Surrogate-model predictions

formula  functional  remark  result
Fd-3m Si(111) on Fm-3m NaI(100)  estimated r²SCAN+rVV10  -  interface separation energy 0.6 J/m^2
V(110)/zinc blende-type SiC(110)  estimated r²SCAN+rVV10  this method failed its lab check  work of interfacial separation per unit area 4.5 J/m^2
ZnTe(110) (F-43m)/LiAlGe(110) (F-43m) interface  estimated r²SCAN+rVV10  -  interface separation energy 1.3 J/m^2
Cu3Au(111)/Ta2C(01−11)  estimated r²SCAN+rVV10  this method has passed no lab check, and failed one on pairs that react  work of interfacial separation per unit area 3.1 J/m^2
CuAl(10-1) (C2/m)/Hf5Te4(110) (I4/m) interface  estimated r²SCAN+rVV10  -  interface separation energy 1.4 J/m^2
Cu3Au(111)/Ta-terminated Ta2N(10−11)  estimated r²SCAN+rVV10  this method has passed no lab check, and failed one on pairs that react  work of interfacial separation per unit area 3.8 J/m^2
P4/mbm Mo3B2(100) on I4/mmm HfH2(101)  estimated r²SCAN+rVV10  -  interface separation energy 3.5 J/m^2
V(111) (Im-3m)/Nb5Te4(110) (I4/m) interface  estimated r²SCAN+rVV10  -  interface separation energy 2.2 J/m^2
Ir3Si(101) (I4/mcm)/SmSI(0001) (R-3m) interface  estimated r²SCAN+rVV10  this method failed a lab check: work of separation  interface separation energy 0.6 J/m^2
Im-3m V(110) on P42/mnm Ti2N(110)  estimated r²SCAN+rVV10  -  interface separation energy 3.9 J/m^2
Fe(110) (Im-3m)/Ca4As2O(101) (I4/mmm) interface  estimated r²SCAN+rVV10  this method failed a lab check: work of separation  interface separation energy 1.7 J/m^2
NiSb(10-10) (P6_3/mmc)/Tm(0001) (P6_3/mmc) interface  estimated r²SCAN+rVV10  -  interface separation energy 2.9 J/m^2
Hf2Si(001) (I4/mcm)/LuPd(110) (Pm-3m) interface  estimated r²SCAN+rVV10  -  interface separation energy 3 J/m^2
I-42d AgGaS2(101) on F-43m CdS(110)  estimated r²SCAN+rVV10  -  interface separation energy 0.8 J/m^2
NbRu(101) (P4/mmm)/Ag2F(10-10) (P-3m1) interface  estimated r²SCAN+rVV10  -  interface separation energy 2.9 J/m^2
BeF2(10-10) (P3_121)/TlSbTe2(0001) (R-3m) interface  estimated r²SCAN+rVV10  -  interface separation energy 0.3 J/m^2
NbN(10-10) (P-6m2)/YCuS2(100) (Pnma) interface  estimated r²SCAN+rVV10  this method failed a lab check: work of separation  interface separation energy 0.3 J/m^2
SiO2(100) (P4_12_12)/Lu2Ti2O7(110) (Fd-3m) interface  estimated r²SCAN+rVV10  -  interface separation energy 1.8 J/m^2
P4/mmm TiAl(101) on Pnna BiNbO4(100)  estimated r²SCAN+rVV10  this method failed a lab check: work of separation  interface separation energy 2.6 J/m^2
I4/mmm TiAl3(101) on I-42d SiO2(100)  estimated r²SCAN+rVV10  this method failed a lab check: work of separation  interface separation energy 2.5 J/m^2
Bi2Te2Se(0001) (R-3m)/ZnS(111)A (F-43m) interface  estimated r²SCAN+rVV10  -  interface separation energy 0.3 J/m^2
PtCoO2(0001) (R-3m)/NdPdBi(110) (F-43m) interface  estimated r²SCAN+rVV10  this method failed a lab check: work of separation  interface separation energy 4 J/m^2
YB6(111) (Pm-3m)/V2AlC(0001) (P6_3/mmc) interface  estimated r²SCAN+rVV10  -  interface separation energy 4.4 J/m^2
RuB2(110) (Pmmn)/SrZn2As2(10-11) (P-3m1) interface  estimated r²SCAN+rVV10  this method failed a lab check: work of separation  interface separation energy 1.3 J/m^2
Ca(111)/B-terminated ReB2(0001)  estimated r²SCAN+rVV10  this method has passed no lab check, and failed one on pairs that react  work of interfacial separation per unit area 2.7 J/m^2
Rh(100) (Fm-3m)/Sm(0001) (P6_3/mmc) interface  estimated r²SCAN+rVV10  -  interface separation energy 4.7 J/m^2
BP(100) (F-43m)/CuSbS2(001) (Pnma) interface  estimated r²SCAN+rVV10  -  interface separation energy 1.6 J/m^2
MgAl2Se4(0001) (R-3m)/Cu2MgSiSe4(010) (Pmn2_1) interface  estimated r²SCAN+rVV10  -  interface separation energy 0.2 J/m^2
Pt2Si(100) (I4/mmm)/NdSe2(100) (P2_1/c) interface  estimated r²SCAN+rVV10  this method failed a lab check: work of separation  interface separation energy 1.2 J/m^2
Na(110)/LiNbO3(11−20)  estimated r²SCAN+rVV10  this method failed a lab check: a work of adhesion's change between two substrates  work of interfacial separation per unit area 1 J/m^2
Im-3m Li(100) on Fm-3m HoS(100)  estimated r²SCAN+rVV10  -  interface separation energy 1 J/m^2
Ba2TiSi2O8(100) (P4bm)/GeS(100) (Pnma) interface  estimated r²SCAN+rVV10  -  interface separation energy 0.5 J/m^2